Estimates, from a fitted model

compound | ML-estimated volume per atom [Å³]
NaRbO3 | 16.5
EuCo9Sn4 | 14.8
LiZn13 | 15.1
Na8Al2O7 | 13.4
La0.9Y0.1Te | 33
TlLaP2S6 | 24
Ca3InO4Cl | 15.8
hexagonal BaYbSi2Ga2O2N5 [P63mc] | 12.8
KAlN2O7 | 12.7
SrCuClF | 18.1
orthorhombic Na2ZnSi3Se8 [P212121] | 25
LiYbMoW2S10 | 21
NdSn2Bi2 | 29
VNi1.7Co0.3Sn | 13.9
Ti5Ga4Rh2 | 15.4
NaSc0.4Ta1.6O4 | 12.0
Ti4FeGa | 15.5
V0.8Ag0.2 | 14.5
Zr5P2 | 19.3
AgTi2(PO4)3 | 12.7
H6CuClO2 | 10.1
Dy2Sn4Mo3 | 21
PdSiTe | 21
Ca4TeO7 | 13.0
GeO | 15.0
RbAg3Bi2Te5 | 31
Rb2TiAg2Se4 | 28
LuH4As2 | 13.7
Mo5Ru3 | 14.8
MoPOF9 | 14.6
AuSCl | 24
V4FeH4C4N2O10 | 11.8